Values estimated by a neural network for known or invented materials:

ML-DFT-r2SCAN gives HfRe in contact with a-HfO₂ (remark: a learned potential made the glass) an unrelaxed W_sep of 3.9 J m-2.